Estimated by a model fitted to DFT

ML-predicted HSE06 predicts that a La dopant on a Sn site neighboring a Zr dopant on a Sn site in rutile tin dioxide has a binding energy (positive if they attract) (between neutral defects) of 0.4 eV.
ML-HSE06 gives a Bi dopant on a Si site neighboring a Sn dopant on a Si site in 4H-silicon carbide (remark: shallow levels aren't counted) a transition level above valence band (+1/-1) of 2.41 eV.
estimated HSE06 gives Ba on Hf's site next to interstitial Be in monoclinic HfO2 (P21/c) a binding energy (positive if they attract) (Fermi level at the conduction band's bottom) of 0.16 eV.
ML-estimated HSE06 predicts that a Zr dopant on a Ga site neighboring a Zn-site vacancy in IGZO (No. 10) (ordered alloy) has a binding energy (positive if they attract) (Zr_Ga(+1) + v_Zn(+1) → Zr_Ga–v_Zn(+2)) of -0.26 eV.
ML-estimated HSE06 gives an Al dopant on a Si site neighboring a Si-site vacancy in hafnium silicate (No. 141) (remark: shallow levels aren't counted) a transition level above valence band (+1/0) of 0.59 eV.
ML-predicted HSE06 predicts that Na on Al's site next to interstitial O in α-Al2O3 (R-3c) (remark: shallow levels aren't counted) has a transition level above valence band (+1/0) of 0.81 eV.
ML-HSE06 gives Pt migration by the interstitial mechanism in GeO2 (P3121) (α-quartz, charge +1) a migration barrier of 0.65 eV.
ML-r2SCAN gives Zn interstitial migration in tetragonal zirconia (No. 137) (q=+2) a migration barrier of 1.67 eV.
ML-estimated HSE06 predicts that a Li dopant on a Zn site neighboring a native O interstitial in zinc oxide (remark: shallow levels aren't counted) has a transition level above valence band (0/-1) of 1.38 eV.
ML-HSE06 predicts that Ba on Ga's site next to C on N's site in wurtzite GaN (P63mc) (remark: shallow levels aren't counted) has a transition level above valence band (-1/-2) of 2.51 eV.
estimated HSE06 predicts that F at an interstitial site neighboring F at an interstitial site in monoclinic gallium oxide (remark: shallow levels aren't counted) has a transition level above valence band (0/-1) of 1.75 eV.
surrogate r2SCAN predicts that Br migration by the interstitial mechanism in AlAs (F-43m) (zinc-blende, charge +1) has a migration barrier of 1.33 eV.
estimated HSE06 gives vanadium interstitial migration in aluminum nitride (q=0) a migration barrier of 2.02 eV.
surrogate r2SCAN predicts that vacancy-assisted diffusion of substitutional Ba on Si sites in silicon (q=-4) has a migration barrier of 2.59 eV.
estimated HSE06 gives a substitutional Mg atom neighboring Na at an interstitial site in diamond (carbon) (remark: shallow levels aren't counted) a transition level above valence band (0/-1) of 2.24 eV.
ML-HSE06 gives a Ca dopant on a Si site neighboring N at an interstitial site in α-quartz silica (No. 154) a binding energy (positive if they attract) (Ca_Si(+1) + N_i(+1) → Ca_Si–N_i(+2)) of 2.32 eV.